A fitted model's guesses (not calculations)

Task: estimate the ML-r2SCAN result for Ba3Mg3Ti2Zn9Au3 (Immm).
Answer: estimated band gap 0.00 eV